Estimates for ideal, clean interfaces

ML-predicted r2SCAN+rVV10 gives cubic LaS(100) on a rhombohedral Ba₂BiSbO₆(11-20) substrate (remark: this method failed a lab check: work of separation) a work of interfacial separation of 1.94 J/m2.